# Output of a DFT surrogate for known or invented materials (not first-principles results)

Calculations on glassy Si0.66Ge0.24B0.1Ox with ML-r²SCAN with HSE06's shift (remark: a learned potential made the glass; this method failed a lab check) yield a predicted E_Tauc of 6.16 eV.
Calculations on Hf2Ni on InGaAs2(001) with ML-r²SCAN yield an interfacial energy per unit area (γ_int) of -0.14 J m-2.
Calculations on glassy Y–As–Te–Se (41 at.% Y, 21 at.% As, 27 at.% Te and 11 at.% Se) with ML-r²SCAN (remark: a learned potential made the glass) yield a low-frequency dielectric constant of 20.1.
Calculations on glassy Bi0.48Al0.36P0.16Ox with ML-r²SCAN+rVV10 (remark: a learned potential made the glass) yield a formation energy of -2.21 eV per atom.
Calculations on SnAgY3Se7 in P63 with ML-vdW-DF-cx yield a predicted E_g of 1.11 eV.
With ML-r²SCAN+rVV10, we obtain for monolayer PtTe2 in contact with 1T-TaSe2 an unrelaxed work of separation W_sep of 0.31 J m-2.
With ML-r²SCAN with HSE06 band edges, we obtain for Na on an O-terminated diamond(110) substrate (remark: this method failed a lab check) a Schottky barrier height for electrons of 3.58 eV.
With ML-r²SCAN, we obtain for Re dissolved in Ti at 500 K a free energy change per solute atom on segregation from the bulk to grain boundaries of -0.44 eV.
Calculations on the (021) surface of SrVO3 in P21 with ML-r²SCAN yield a surface energy γ of 0.92 J m-2.
Calculations on glassy Ge–As–Te (21 at.% Ge, 14 at.% As and 65 at.% Te) with ML-r²SCAN with HSE06's shift (remark: a learned potential made the glass; this method failed a lab check) yield a predicted E_Tauc of 0.63 eV.
With ML-r²SCAN, we obtain for WTa4Mg3Ge4 in P4/mmm a shear elastic modulus of 66 GPa.
Calculations on a Sc/Al2O3 stack, with 2 interfacial O atoms per nm² with ML-r²SCAN (remark: a learned potential made the glass) yield an unrelaxed work of separation of 4.20 J m-2.
Calculations on the (2 1 3) surface of Ga2HgSiAs4 in I-42m with ML-r²SCAN+rVV10 yield an ionization energy of 5.21 eV.
Calculations on In3AsSe3 in Cm with ML-r²SCAN and r²SCAN+rVV10 yield a total (electronic + ionic) dielectric constant of 12.9.
With ML-r²SCAN, we obtain for glassy Si-Y-O-N (cation ratio Si:Y = 80:20, N/(N+O) = 0.15) (remark: a learned potential made the glass) a low-frequency dielectric constant of 7.11.
With ML-r²SCAN+rVV10, we obtain for Pt2Te3 in R-3m a predicted E_g of 0.00 eV.
With ML-r²SCAN, we obtain for glassy Hf-Si-Ga-O-N (cation ratio Hf:Si:Ga = 57:33:10, N/(N+O) = 0.39) (remark: a learned potential made the glass) a low-frequency dielectric constant of 15.7.
Calculations on SrTi7O9 in P4/mmm with ML-r²SCAN+U yield a plasma frequency of 2.35 eV.
Calculations on an Y0.9Ge0.1O1.55/GaN stack with ML-r²SCAN with hybrid band edges (remark: a learned potential made the glass; this method failed a lab check) yield a conduction band offset E_c(insulator) − E_c(semiconductor) of 1.42 eV.
With ML-r²SCAN+rVV10, we obtain for monolayer GaTe in contact with HfTe2 an unrelaxed work of separation W_sep of 0.23 J m-2.
With ML-HSE06, we obtain for Sr2GeO4 in Pbam a predicted E_g of 3.85 eV.
Calculations on glassy Si–Sb–Te–Se (20 at.% Si, 6 at.% Sb, 52 at.% Te and 22 at.% Se) with ML-r²SCAN+rVV10 (remark: a learned potential made the glass) yield a formation energy of -0.08 eV per atom.
With ML-r²SCAN+rVV10, we obtain for the S-terminated Ti2SC(0001)–AgMg(110) interface (remark: this method failed a lab check) a reversible work per unit area to separate the interface into two free surfaces of 1.77 J m-2.
Calculations on Pb2UTeO8 in P21/c with ML-r²SCAN yield a ΔE_f of -1.99 eV per atom.
With ML-r²SCAN, we obtain for the (1 1 0) surface of GaFe2W2Sb in I-42d (from the bulk band edges) an ionization energy of 4.57 eV.
With ML-r²SCAN+rVV10, we obtain for amorphous In67Hf18Ga8Mo7 oxide (remark: a learned potential made the glass) a formation energy of -2.25 eV per atom.
With ML-r²SCAN, we obtain for a crystalline Au3ScN4/Al2O3 stack (remark: a learned potential made the glass) an unrelaxed work of separation of 1.55 J m-2.
With ML-r²SCAN+rVV10 with HSE06 band edges, we obtain for BiOCl(001) [P4/nmm]/HfO2(110) [Fm-3m] a valence band offset E_v(film) − E_v(substrate) of -2.08 eV.
With ML-r²SCAN+rVV10, we obtain for Y2Ti2O7(110) [Fd-3m] with an Au(111) [Fm-3m] overlayer (remark: this method failed a lab check) a work per unit area to separate the interface into two free surfaces of 0.60 J m-2.
With ML-r²SCAN+rVV10, we obtain for InLaSr3Se6 in R-3c a hole eff. mass of 1.54 m_e.
Calculations on the (10-14) surface of Sc8Ni2BiSb3 in R-3m with ML-r²SCAN yield a vacuum work function of 3.35 eV.
Calculations on the Er(0001) [P63/mmc]/ZrGeO4(001) [I41/a] interface with ML-r²SCAN+rVV10 with HSE06 band edges (remark: this method failed a lab check; 4f levels left out) yield a Schottky barrier height for electrons of 0.94 eV.